Surrogate-model predictions

estimated r2SCAN+rVV10 gives NbPd3(001) [I4/mmm]/Ta2C(0001) [P-3m1] a W_sep of 5.46 J/m2. estimated r2SCAN+rVV10 gives Cr3C2(001) [Pnma]/CdSiAs2(101) [I-42d] (remark: this method failed a lab check: work of separation) a W_sep of 2.07 J/m2.